Note: every value here is a machine-learned estimate of the named method's result; none was calculated or measured. Some random noise has been added.

Based on ML-predicted r2SCAN, the interfacial segregation energy for N occupying one Ge site at the interface that Ge(001) forms with Zn (remark: an idealized interface) is estimated at about -2.1 eV.
For an extra Cu atom between lattice sites at the boundary between Si(110) and a film of TiAl2 (remark: an idealized interface), the segregation energy per dopant atom at the ML-predicted r2SCAN level of theory is -2.07 eV.
The predicted segregation energy (energy change on moving the dopant from inside the semiconductor to its most stable interface site) for a single Mo interstitial at the interface of VGe2 on Si(001) (remark: an idealized interface), using ML-predicted r2SCAN, is -1.54 eV.
Turning to an interface between VGe2 and Si(001) containing Ag at an interstitial site (remark: an idealized interface), the ML-predicted r2SCAN bulk-to-interface transfer energy (dopant energy at the best interface site minus that in the semiconductor) amounts to about -2.3 eV.
ML-predicted r2SCAN energy of segregation (dopant at the optimal interface site minus dopant in the semiconductor) for one O atom in an interstitial position at an interface site in the Hf5Si3/SiGe(110) stack (remark: an idealized interface): -1.25 eV.
The ML-predicted r2SCAN prediction for the energy of segregation (dopant at the optimal interface site minus dopant in the semiconductor) of the NiGa/Ge(001) interface with a single Pd interstitial (remark: an idealized interface) is about -1.5 eV.
Question: For Zn substituting for Si located at the Si(001)/amorphous Al0.6Nd0.4O1.5 boundary (remark: an idealized interface; a learned potential made the glass), what is the best-site segregation energy in ML-predicted r2SCAN? Answer: about -0.3 eV.
When Be at a site normally held by Si at the buried interface of CuS2-covered Si(110) (remark: an idealized interface) is treated with ML-predicted r2SCAN, the interfacial segregation energy (energy at the preferred interface site, taking the semiconductor interior as zero) is about -0.8 eV.
For the Ti_i defect at the junction of Re (hcp) and Si(111) (remark: an idealized interface), ML-predicted r2SCAN gives the solute segregation energy (energy with the dopant at its preferred interface site less that with it in the semiconductor) as -1.15 eV.
Here the minimum segregation energy (interface minus semiconductor interior, at the most favourable site) for a single Al atom replacing Ge at the interface of NiSi on Ge(111) (remark: an idealized interface) is given by ML-predicted r2SCAN as -1.0 eV.
